Estimates, from a fitted model

Columns: ML-estimated lattice thermal conductivity [W/(m K)]; ML-estimated Debye temperature [K]; ML-estimated melting temperature [K]
BiRhS 7.3 300 1428
In2AuTe4 (Fd-3m, No. 227) 0.89 150 927
Nb0.85Co0.8Ni0.2Sb 3.41 350 1554
Ag2S0.92Se0.08 0.216 150 1036
TiZnSb 3.82 300 1345
K2CeAg3As3 1.25 200 1222
SnBi4S7 0.97 200 1009
CrTe3P 1.76 190 945